- amorphous Si39Cu33Zr28 oxide: ML-r2SCAN meta-GGA (remark: a learned potential made the glass) static dielectric constant 10.6
- amorphous BAlYOxNy (B:Al:Y = 59:35:6, O:N = 60:40): ML-r2SCAN meta-GGA (remark: a learned potential made the glass) static dielectric constant 7.25
- amorphous B0.72La0.21Zn0.07O1.465: ML-r2SCAN meta-GGA (remark: a learned potential made the glass) static dielectric constant 9.0
- amorphous Ta0.59W0.41O2.705: ML-r2SCAN meta-GGA (remark: a learned potential made the glass) static dielectric constant 15.6
- amorphous Hf96Al4 oxide: ML-r2SCAN meta-GGA (remark: a learned potential made the glass) static dielectric constant 18.9
- amorphous Zr68N32 oxide: ML-r2SCAN meta-GGA (remark: a learned potential made the glass) static dielectric constant 20.1
- amorphous Hf0.58La0.34Nb0.08O1.87: ML-r2SCAN meta-GGA (remark: a learned potential made the glass) static dielectric constant 21.6
- amorphous Ta0.83Pb0.17O2.245: ML-r2SCAN meta-GGA (remark: a learned potential made the glass) static dielectric constant 20.1
- amorphous B0.88Hf0.06Ga0.06O1.53: ML-r2SCAN meta-GGA (remark: a learned potential made the glass) static dielectric constant 4.37
- amorphous Mg9Sb3Se56Te32: ML-r2SCAN meta-GGA (remark: a learned potential made the glass) static dielectric constant 21.0
- amorphous Al0.61Si0.23B0.16O1.615: ML-r2SCAN meta-GGA (remark: a learned potential made the glass) static dielectric constant 6.39
- amorphous La0.56Hf0.26Sr0.18O1.54: ML-r2SCAN meta-GGA (remark: a learned potential made the glass) static dielectric constant 21.9
- amorphous Y0.75Ge0.25O1.625: ML-r2SCAN meta-GGA (remark: a learned potential made the glass) static dielectric constant 16.1
- amorphous Y0.36Mg0.32Zr0.32O1.5: ML-r2SCAN meta-GGA (remark: a learned potential made the glass) static dielectric constant 18.6
- amorphous Si83Zr12Bi5 oxide: ML-r2SCAN meta-GGA (remark: a learned potential made the glass) static dielectric constant 5.11
- amorphous In0.62Ga0.22Sr0.16O1.42: ML-r2SCAN meta-GGA (remark: a learned potential made the glass) static dielectric constant 14.5
- amorphous Ga0.4Sn0.32Zn0.28O1.52: ML-r2SCAN meta-GGA (remark: a learned potential made the glass) static dielectric constant 13.4
- Hf–Ti–Al–Zr–O glass (16.7 at.% Hf, 10.2 at.% Ti, 4.4 at.% Al, 2.7 at.% Zr and 65.9 at.% O): ML-r2SCAN meta-GGA (remark: a learned potential made the glass) static dielectric constant 20.5
- amorphous Ta0.65Ge0.19Pb0.16O2.165: ML-r2SCAN meta-GGA (remark: a learned potential made the glass) static dielectric constant 16.7
- amorphous Ti0.68Y0.27P0.05O1.89: ML-r2SCAN meta-GGA (remark: a learned potential made the glass) static dielectric constant 24.6
- amorphous Hf0.41Nb0.22Al0.2Zr0.17O2.01: ML-r2SCAN meta-GGA (remark: a learned potential made the glass) static dielectric constant 18.7
- amorphous NbZrOxNy (Nb:Zr = 88:12, O:N = 48:52): ML-r2SCAN meta-GGA (remark: a learned potential made the glass) static dielectric constant 32.2
- amorphous Bi87Pb13 oxide: ML-r2SCAN meta-GGA (remark: a learned potential made the glass) static dielectric constant 24.1
- amorphous Si0.62Nb0.38O2.19: ML-r2SCAN meta-GGA (remark: a learned potential made the glass) static dielectric constant 7.50
- amorphous AlYOxNy (Al:Y = 69:31, O:N = 75:25): ML-r2SCAN meta-GGA (remark: a learned potential made the glass) static dielectric constant 12.5
- amorphous Si90Ba10 oxynitride with 34% N: ML-r2SCAN meta-GGA (remark: a learned potential made the glass) static dielectric constant 6.68
- amorphous Si61Al17P15Mg7 oxide: ML-r2SCAN meta-GGA (remark: a learned potential made the glass) static dielectric constant 4.49
- amorphous Ge11S5Se84: ML-r2SCAN meta-GGA (remark: a learned potential made the glass) static dielectric constant 7.7
- amorphous Al19Sb52Se29: ML-r2SCAN meta-GGA (remark: a learned potential made the glass) static dielectric constant 25.9
- amorphous As23Ge10P9Se58: ML-r2SCAN meta-GGA (remark: a learned potential made the glass) static dielectric constant 10.1
- amorphous Si0.48La0.28K0.24O1.5: ML-r2SCAN meta-GGA (remark: a learned potential made the glass) static dielectric constant 10.3
- amorphous Zn47In27Ga26 oxide: ML-r2SCAN meta-GGA (remark: a learned potential made the glass) static dielectric constant 13.5